triclinic BiK₆Cs₄SbN₆O₂₀ in P1̄
functional: ML-r2SCAN+rVV10
conduction-band effective mass: 8.6 m_e

tetragonal WMgO₄ in I4₁/a
functional: ML-r2SCANh
static dielectric constant κ: 15.8

cubic Al₂CaO₄ in Fd3̄m
functional: ML-DFT-r2SCAN
formation enthalpy: -3.19 eV per atom

amorphous Zr-Ir-Cu-Ta (25 at.% Ir, 24 at.% Cu and 11 at.% Ta, balance Zr)
functional: ML-DFT-r2SCAN
remark: a learned potential made the glass
density: 11.28 g/cm3

amorphous B49Ga35Zn9Si7 oxide
functional: ML-DFT-r2SCAN
remark: a learned potential made the glass
εs: 6.80

tetragonal WLuO₄ in I4₁/a
functional: ML-PBE0
predicted band gap Eg: 2.38 eV

Rh6InAl4Sn in P4/mmm
functional: ML-DFT-r2SCAN
bulk modulus K: 197 GPa

monoclinic S₂Hf₁₈Si₄C₁₅ in C2/m
functional: ML-DFT-r2SCAN
formation enthalpy: -1.03 eV per atom